- interface of InxAl1−xAs (x = 0.1875) with In0.125Al0.75Ga0.125As0.75Sb0.25, (001) orientation, at the in-plane lattice constant of InP: ML-HSE06 + spin-orbit coupling (remark: this method failed a lab check) valence band offset ΔEv (positive if lower in In0.125Al0.75Ga0.125As0.75Sb0.25) -0.3 eV
- interface of In0.25Al0.625Ga0.125As with InxGa1−xP (x = 0.875), (001) orientation, at the in-plane lattice constant of GaAs: ML-HSE06 + spin-orbit coupling (remark: this method failed a lab check) valence band offset ΔEv (positive if lower in In0.875Ga0.125P) 0.1 eV
- interface of Al0.125Ga0.875As0.5P0.5 with InxGa1−xAs (x = 0.0625), (001) orientation, at the in-plane lattice constant of GaAs: ML-HSE06 + spin-orbit coupling (remark: this method failed a lab check) valence band offset ΔEv (positive if lower in In0.0625Ga0.9375As) -0.2 eV
- interface of Si1−xGex (x = 0.625) with Hg0.3125Cd0.6875S0.625Se0.375, (110) orientation, at the in-plane lattice constant of GaAs: ML-HSE06 + spin-orbit coupling (remark: this method failed a lab check) valence band offset ΔEv (positive if lower in Hg0.3125Cd0.6875S0.625Se0.375) 1.0 eV
- interface of MgS with CdS, (110) orientation, at the in-plane lattice constant of Ge: ML-HSE06 + spin-orbit coupling (remark: this method failed a lab check) valence band offset ΔEv (positive if lower in CdS) -1.1 eV
- interface of In0.3125Al0.25Ga0.4375As with In0.25Ga0.75As0.6875Sb0.3125, (001) orientation, at the in-plane lattice constant of InP: ML-HSE06 + spin-orbit coupling (remark: this method failed a lab check) valence band offset ΔEv (positive if lower in In0.25Ga0.75As0.6875Sb0.3125) -0.4 eV
- In0.3125Al0.6875As/In0.8125Al0.1875As0.875Sb0.125 on In0.4375Ga0.5625As(001): ML-HSE06 + spin-orbit coupling (remark: this method failed a lab check) valence band offset ΔEv (positive if lower in In0.8125Al0.1875As0.875Sb0.125) -0.5 eV
- interface of AlxGa1−xP (x = 0.3125) with AlAs, (001) orientation, at the in-plane lattice constant of In0.125Al0.875As: ML-HSE06 + spin-orbit coupling (remark: this method failed a lab check) valence band offset ΔEv (positive if lower in AlAs) 0.2 eV
- interface of In0.125Ga0.875As0.625P0.375 with Ge, (001) orientation, at the in-plane lattice constant of GaAs: ML-HSE06 + spin-orbit coupling (remark: this method failed a lab check) valence band offset ΔEv (positive if lower in Ge) -0.7 eV
- interface of Al0.25Ga0.75As0.0625Sb0.9375 with InAs, (001) orientation, at the in-plane lattice constant of InP: ML-HSE06 + spin-orbit coupling (remark: this method failed a lab check) valence band offset ΔEv (positive if lower in InAs) 0.6 eV
- interface of Zn0.5Cd0.5S0.8125Te0.1875 with InxAl1−xAs (x = 0.3125), (110) orientation, at the in-plane lattice constant of AlAs0.875Sb0.125: ML-HSE06 + spin-orbit coupling (remark: this method failed a lab check) valence band offset ΔEv (positive if lower in In0.3125Al0.6875As) -0.7 eV
- interface of InP1−xSbx (x = 0.4375) with InP, (001) orientation, at the in-plane lattice constant of InAs: ML-HSE06 + spin-orbit coupling (remark: this method failed a lab check) valence band offset ΔEv (positive if lower in InP) 0.5 eV
- AlAs0.375Sb0.625/CdS on AlP(110): ML-HSE06 + spin-orbit coupling (remark: this method failed a lab check) valence band offset ΔEv (positive if lower in CdS) 1.8 eV
- interface of InxGa1−xAs (x = 0.125) with Zn0.1875Cd0.8125Se0.375Te0.625, (110) orientation, at the in-plane lattice constant of GaSb: ML-HSE06 + spin-orbit coupling (remark: this method failed a lab check) valence band offset ΔEv (positive if lower in Zn0.1875Cd0.8125Se0.375Te0.625) 0.4 eV
- interface of Si1−xGex (x = 0.5) with Si0.0625Ge0.84375Sn0.09375, (001) orientation, at the in-plane lattice constant of Ge0.9Sn0.1: ML-HSE06 + spin-orbit coupling (remark: this method failed a lab check) valence band offset ΔEv (positive if lower in Si0.0625Ge0.84375Sn0.09375) -0.2 eV
- interface of Al0.125Ga0.875As0.625P0.375 with InxGa1−xP (x = 0.375), (001) orientation, at the in-plane lattice constant of AlP: ML-HSE06 + spin-orbit coupling (remark: this method failed a lab check) valence band offset ΔEv (positive if lower in In0.375Ga0.625P) 0.2 eV
- interface of In0.0625Al0.9375As0.6875P0.3125 with AlAs, (001) orientation, at the in-plane lattice constant of In0.25Ga0.75As: ML-HSE06 + spin-orbit coupling (remark: this method failed a lab check) valence band offset ΔEv (positive if lower in AlAs) 0.0 eV
- interface of In0.5625Al0.0625Ga0.375As with GaAs1−xSbx (x = 0.0625), (001) orientation, at the in-plane lattice constant of InAs: ML-HSE06 + spin-orbit coupling (remark: this method failed a lab check) valence band offset ΔEv (positive if lower in GaAs0.9375Sb0.0625) -0.3 eV
- In0.625Ga0.375As0.875P0.125/In0.3125Al0.0625Ga0.625As on InP(001): ML-HSE06 + spin-orbit coupling (remark: this method failed a lab check) valence band offset ΔEv (positive if lower in In0.3125Al0.0625Ga0.625As) -0.1 eV
- interface of Al0.4375Ga0.5625As0.5P0.5 with AlAs1−xPx (x = 0.875), (001) orientation, at the in-plane lattice constant of GaAs: ML-HSE06 + spin-orbit coupling (remark: this method failed a lab check) valence band offset ΔEv (positive if lower in AlAs0.125P0.875) 0.5 eV
- interface of InxGa1−xAs (x = 0.25) with AlxGa1−xAs (x = 0.75), (001) orientation, at the in-plane lattice constant of In0.0625Al0.9375As: ML-HSE06 + spin-orbit coupling (remark: this method failed a lab check) valence band offset ΔEv (positive if lower in Al0.75Ga0.25As) 0.5 eV
- interface of InAs1−xPx (x = 0.625) with GaSb, (110) orientation, at the in-plane lattice constant of GaSb: ML-HSE06 + spin-orbit coupling (remark: this method failed a lab check) valence band offset ΔEv (positive if lower in GaSb) -0.7 eV
- interface of In0.3125Al0.6875As0.3125Sb0.6875 with InxAl1−xAs (x = 0.875), (001) orientation, at the in-plane lattice constant of GaSb: ML-HSE06 + spin-orbit coupling (remark: this method failed a lab check) valence band offset ΔEv (positive if lower in In0.875Al0.125As) 0.2 eV
- interface of InAs1−xPx (x = 0.6875) with GaSb, (001) orientation, at the in-plane lattice constant of InP: ML-HSE06 + spin-orbit coupling (remark: this method failed a lab check) valence band offset ΔEv (positive if lower in GaSb) -1.1 eV
- interface of GaN with InxGa1−xN (x = 0.3125), (0001) orientation, at the in-plane lattice constant of ZnO: ML-HSE06 + spin-orbit coupling (remark: this method failed a lab check) valence band offset ΔEv (positive if lower in In0.3125Ga0.6875N) -0.3 eV
- interface of InxAl1−xSb (x = 0.25) with InAs1−xPx (x = 0.8125), (110) orientation, at the in-plane lattice constant of GaSb: ML-HSE06 + spin-orbit coupling (remark: this method failed a lab check) valence band offset ΔEv (positive if lower in InAs0.1875P0.8125) 0.6 eV
- Ge0.875Sn0.125/Si0.4375Ge0.46875Sn0.09375 on Si0.875Sn0.125(001): ML-HSE06 + spin-orbit coupling (remark: this method failed a lab check) valence band offset ΔEv (positive if lower in Si0.4375Ge0.46875Sn0.09375) 0.5 eV
- interface of In0.625Ga0.375As0.6875P0.3125 with ZnxCd1−xSe (x = 0.0625), (001) orientation, at the in-plane lattice constant of InP: ML-HSE06 + spin-orbit coupling (remark: this method failed a lab check) valence band offset ΔEv (positive if lower in Zn0.0625Cd0.9375Se) 0.6 eV
- interface of AlP1−xSbx (x = 0.25) with GaAs, (110) orientation, at the in-plane lattice constant of GaAs: ML-HSE06 + spin-orbit coupling (remark: this method failed a lab check) valence band offset ΔEv (positive if lower in GaAs) -0.3 eV
- interface of InxGa1−xAs (x = 0.125) with InxAl1−xP (x = 0.75), (001) orientation, at the in-plane lattice constant of GaAs: ML-HSE06 + spin-orbit coupling (remark: this method failed a lab check) valence band offset ΔEv (positive if lower in In0.75Al0.25P) 0.6 eV
- interface of In0.5625Ga0.4375As0.0625P0.9375 with GaP, (001) orientation, at the in-plane lattice constant of In0.375Al0.625P: ML-HSE06 + spin-orbit coupling (remark: this method failed a lab check) valence band offset ΔEv (positive if lower in GaP) 0.0 eV
- In0.625Al0.3125Ga0.0625P/In0.375Al0.4375Ga0.1875P on InAs(001): ML-HSE06 + spin-orbit coupling (remark: this method failed a lab check) valence band offset ΔEv (positive if lower in In0.375Al0.4375Ga0.1875P) 0.0 eV